Surrogate-model predictions

According to ML-r²SCAN+rVV10, NdHg (111) (Pm-3m)/ZnGeN2 (100) (Pna21) (remark: this method failed a lab check: work of separation) has a work of separation of 2.34 J/m².
At the ML-r²SCAN+rVV10 level, AuSn (0001) (P63/mmc)/LaAlO3 (110) (Pm-3m) (remark: this method failed a lab check: work of separation) shows a work of separation of 0.87 J/m².